Estimates from a network trained on simulations for materials that may not exist (not calculations):

Pb_Bi in tetragonal DyBi2O4I in P4/mmm (at the chemical potential limit most favorable to the defect) was studied in ML-r2SCAN with HSE06 band edges (remark: further charges may be stable), where its formation energy for E_F in the middle of the band gap equals 0.22 eV.
V_Se in orthorhombic Ag2ZnSiSe4 in Pmn21 (at the chemical potential limit most favorable to the defect) was studied in ML-r2SCAN with HSE06 band edges (remark: further charges may be stable), where its formation energy for E_F in the middle of the band gap equals 1.66 eV.